A fitted model's guesses for materials that may not exist:

With ML-r2SCAN+rVV10 with HSE06 band edges, we obtain for a cubic AuZn(100) contact to orthorhombic PrScO₃(101) (remark: this method failed a lab check; 4f levels left out) an electron barrier of 2.26 eV.
Calculations on a cubic Ag(110) contact to tetragonal CdSiAs₂(110) with ML-r2SCAN+rVV10 with HSE06 band edges (remark: this method failed a lab check) yield an electron barrier of 0.82 eV.
With ML-r2SCAN+rVV10 with HSE06 band edges, we obtain for a cubic ScAl₃(111) contact to HgSiO₃(0001) [R3̄] (remark: this method failed a lab check) an electron barrier of 0.25 eV.
Calculations on a cubic V₃Ge(100) contact to cubic ZnTe(110) with ML-r2SCAN+rVV10 with HSE06 band edges (remark: this method failed a lab check) yield an electron barrier of 0.94 eV.
Calculations on an orthorhombic TiSi(110) contact to rhombohedral InF₃(0001) with ML-r2SCAN+rVV10 with HSE06 band edges (remark: this method failed a lab check) yield an electron barrier of 0.36 eV.
Calculations on a cubic NiSi₂(110) contact to cubic InP(110) with ML-r2SCAN+rVV10 with HSE06 band edges (remark: this method failed a lab check) yield an electron barrier of 0.20 eV.
With ML-r2SCAN+rVV10 with HSE06 band edges, we obtain for a cubic Ag(111) contact to cubic IrSb₃(110) (remark: this method failed a lab check) an electron barrier of 0.82 eV.
With ML-r2SCAN+rVV10 with HSE06 band edges, we obtain for P-6m2 NbN(10-10) on R-3m Bi2Te3(0001) (remark: this method failed a lab check) an electron barrier of 0.14 eV.
With ML-r2SCAN+rVV10 with HSE06 band edges, we obtain for a hexagonal C(0001) contact to cubic SrS(100) (remark: this method failed a lab check) an electron barrier of 2.73 eV.
Calculations on a tetragonal TiAl₃(001) contact to rhombohedral NaScO₂(0001) with ML-r2SCAN+rVV10 with HSE06 band edges (remark: this method failed a lab check) yield an electron barrier of 4.72 eV.
Calculations on a cubic FeCo(110) contact to cubic LiI(100) with ML-r2SCAN+rVV10 with HSE06 band edges (remark: this method failed a lab check) yield an electron barrier of 2.31 eV.
With ML-r2SCAN+rVV10 with HSE06 band edges, we obtain for a cubic ScS(100) contact to orthorhombic K₂Se₃(100), lattice match 2 (remark: this method failed a lab check) an electron barrier of 0.46 eV.